ML-r²SCAN+D4 gives the (101) surface of O [Pnnm] a VBM depth below vacuum of 6.98 eV.

ML-DFT-r2SCAN predicts that the (100) surface of HfO(CrO4) [P212121] has a VBM depth below vacuum of 8.28 eV.

ML-DFT-r2SCAN gives the TlAgMgHgS4 (101) surface [I-4, tetragonal] a VBM depth below vacuum of 5.90 eV.

ML-r²SCAN+rVV10 gives the (0001) surface of Bi2Po3 [R-3m] a VBM depth below vacuum of 5.21 eV.

ML-r²SCAN+rVV10 predicts that the (001) surface plane of sodium cadmium tin sulfide (Na2CdSnS4) [I-42m, tetragonal] has a VBM depth below vacuum of 4.68 eV.

ML-DFT-PBEsol gives the (10-10) surface of FeIn2AlO6 [P-6m2] a VBM depth below vacuum of 5.41 eV.

ML-DFT-r2SCAN gives the ScGeCl5 (001) surface [P21, monoclinic] a VBM depth below vacuum of 7.47 eV.

ML-DFT-r2SCAN predicts that the (01-15) surface plane of strontium titanium nitride (SrTiN2) [R-3m, rhombohedral] has a VBM depth below vacuum of 2.67 eV.

ML-r²SCAN+rVV10 gives the IS (0001) surface [P63/mmc, hexagonal] a VBM depth below vacuum of 5.69 eV.

ML-r²SCAN+rVV10 predicts that the C30H22Cl2N2O4Pt (100) surface [P-1, triclinic] has a VBM depth below vacuum of 5.56 eV.

ML-DFT-r2SCAN predicts that the (11-20) surface of GaAl2N3 [P61] has a VBM depth below vacuum of 5.85 eV.

ML-r²SCAN+rVV10 gives the calcium arsenate (0001) surface [R-3m, rhombohedral] a VBM depth below vacuum of 5.20 eV.

ML-r²SCAN+rVV10 predicts that the Ba7B4S13 (110) surface [C2/c, monoclinic] has a VBM depth below vacuum of 4.82 eV.

ML-r²SCAN+U+rVV10 gives the (20-1) surface of Sc2Ti2O7 [C2/m] a VBM depth below vacuum of 7.47 eV.

ML-DFT-r2SCAN predicts that the magnesium silicon nitride (100) surface [P41212, tetragonal] has a VBM depth below vacuum of 4.88 eV.

ML-r²SCAN+U+rVV10 gives the (22-1) surface of Lu17Al6ZrO36 [P1] a VBM depth below vacuum of 3.29 eV.

ML-DFT-r2SCAN predicts that the (102) surface plane of potassium molybdenum oxide (K4MoO4) [P-421c, tetragonal] has a VBM depth below vacuum of 1.66 eV.

ML-r²SCAN+rVV10 gives the (100) surface of Sc3Mn2SbSeS7 [P21/m] a VBM depth below vacuum of 5.26 eV.

ML-r²SCAN+rVV10 predicts that the strontium sulfate (111) surface [P4/nmm, tetragonal] has a VBM depth below vacuum of 6.81 eV.

ML-r²SCAN+rVV10 gives the ordered Al0.5Ga0.5AgGe2Te6 (001) surface [P-1, triclinic] a VBM depth below vacuum of 5.23 eV.

ML-r²SCAN+rVV10 gives the (010) surface plane of gallium sulfide (Ga3S4) [P-1, triclinic] a VBM depth below vacuum of 6.15 eV.

ML-DFT-r2SCAN gives the ordered Hf0.875Zr0.125C2N4 (100) surface [P-421m, tetragonal] a VBM depth below vacuum of 6.54 eV.

ML-DFT-r2SCAN gives the (0001) surface plane of zinc rhenium oxide (ZnReO3) [P63/mmc, hexagonal] a VBM depth below vacuum of 4.88 eV.

ML-r²SCAN+rVV10 predicts that the LiCa2Y2AsS4 (10-1) surface [C2/m, monoclinic] has a VBM depth below vacuum of 4.32 eV.